Within ML-r²SCAN+rVV10 shifted to the HSE06 gap, AgBr8PuScSr (C2) is found to have a refractive index n_c at 589 nm of 1.9.